Calculated results with some random noise added

An oxygen substitutional on fluorine paired with a vacancy on the calcium sublattice in calcium fluoride (CaF2) [Fm-3m] was studied in approximate DFT-HSE06 (remark: O_F–v_Ca(-3) may not be converged; O_F–v_Ca can rearrange into a lower defect), where its (2−/3−) thermodynamic transition level above the valence band edge equals 5.57 eV.